To the reader: each result here is what a machine-learned model estimates the named functional would give, not a calculation or measurement. Some random noise has been added.

ML-r2SCAN predicts the segregation energy per dopant atom for a single Zn atom replacing Si at the boundary between SiGe(001) and a film of YAs (rock salt) (remark: an idealized interface) to be -1.64 eV.
Within the ML-r2SCAN approximation, the interface segregation energy for the Pt2Si (ThH2 type)/Si(111) heterointerface hosting an interstitial Mn atom (remark: an idealized interface) takes the value about -1.81 eV.
Our ML-r2SCAN estimate of the interfacial segregation energy for the Ir/Si(111) interface with an extra Cl atom between lattice sites (remark: an idealized interface) is about -2.74 eV.
For a single P atom replacing Si at the interface of amorphous HfO2 on Si(001) (remark: an idealized interface; a learned potential made the glass), the interface segregation energy at the ML-r2SCAN level of theory is -0.7 eV.
Going by ML-r2SCAN, the segregation energy (energy change on moving the dopant from inside the semiconductor to its most stable interface site) for Sn substituting for Ge at the plane of contact between Ag (fcc) and Ge(001) (remark: an idealized interface) should be about -0.3 eV.
